ML-DFT (r2SCAN) gives a (001)-oriented MgZnFeO$_{4}$ surface in Imma an ionization potential of 5.75 eV.
ML-r2SCAN+rVV10 gives a (010)-oriented Re$_{7}$Tc$_{3}$Te$_{12}$Se$_{2}$S$_{6}$ surface in P2$_{1}$/m an ionization potential of 4.96 eV.
ML-DFT (r2SCAN) gives a (100)-oriented RbNbCa$_{2}$O$_{6}$ surface in Pna2$_{1}$ an ionization potential of 3.65 eV.
ML-r2SCAN+rVV10 gives a (01$\bar{1}$2)-oriented K$_{6}$MgAs$_{2}$Se surface in R$\bar{3}$m an ionization potential of 2.29 eV.